{"compound": "F19GeRaSb2Ta", "space_group": "C2/c", "system": "at 300 K", "method": "ML-r²SCAN+rVV10", "lattice thermal diffusivity αL [mm²/s]": 0.280}
{"compound": "As2AuBaBrCu6O11", "space_group": "P-1", "system": "at 300 K", "method": "ML-r2SCAN meta-GGA", "lattice thermal diffusivity αL [mm²/s]": 0.56}
{"compound": "HgSTe2Zn2", "space_group": "Cmc2_1", "system": "at 300 K", "method": "ML-r²SCAN+rVV10", "lattice thermal diffusivity αL [mm²/s]": 1.11}
{"compound": "Ag2CdS4Si", "space_group": "Pmn2_1", "system": "at 300 K", "method": "ML-r2SCAN meta-GGA", "lattice thermal diffusivity αL [mm²/s]": 0.45}
{"compound": "CaF3In", "space_group": "R3m", "system": "at 300 K", "method": "ML-r2SCAN meta-GGA", "lattice thermal diffusivity αL [mm²/s]": 0.98}
{"compound": "H3OSb", "space_group": "P-1", "system": "at 300 K", "method": "ML-r²SCAN+rVV10", "lattice thermal diffusivity αL [mm²/s]": 0.95}
{"compound": "InRuTe", "space_group": "P2_1/c", "system": "at 300 K", "method": "ML-r2SCAN meta-GGA", "lattice thermal diffusivity αL [mm²/s]": 3.88}
{"compound": "InLiSe4Sn2", "space_group": "I-42m", "system": "at 300 K", "method": "ML-r²SCAN+rVV10", "lattice thermal diffusivity αL [mm²/s]": 0.70}
{"compound": "S5Sb4Te", "space_group": "Pmc2_1", "system": "at 300 K", "method": "ML-r2SCAN meta-GGA", "lattice thermal diffusivity αL [mm²/s]": 0.69}
{"compound": "ClCr10NbS16", "space_group": "I-4", "system": "at 300 K", "method": "ML-r2SCAN meta-GGA", "lattice thermal diffusivity αL [mm²/s]": 2.19}
{"compound": "AlInSrTe4", "space_group": "P4/nbm", "system": "at 300 K", "method": "ML-r²SCAN+rVV10", "lattice thermal diffusivity αL [mm²/s]": 1.52}
{"compound": "thorium(IV) phosphide", "space_group": "I-43d", "system": "at 300 K", "method": "ML-r2SCAN meta-GGA", "lattice thermal diffusivity αL [mm²/s]": 2.76}
{"compound": "C2FeO6Zn", "space_group": "C2/c", "system": "at 300 K", "method": "ML-r²SCAN+U", "lattice thermal diffusivity αL [mm²/s]": 1.77}
{"compound": "CrPS3", "space_group": "C2/m", "system": "at 300 K", "method": "ML-r²SCAN+rVV10", "lattice thermal diffusivity αL [mm²/s]": 3.62}
{"compound": "Sr2Cu2GaF12", "space_group": "P-1", "system": "at 300 K", "method": "ML-r2SCAN meta-GGA", "lattice thermal diffusivity αL [mm²/s]": 0.52}
{"compound": "TiRuO4", "space_group": "P4/mmm", "system": "at 300 K", "method": "ML-r2SCAN meta-GGA", "lattice thermal diffusivity αL [mm²/s]": 3.91}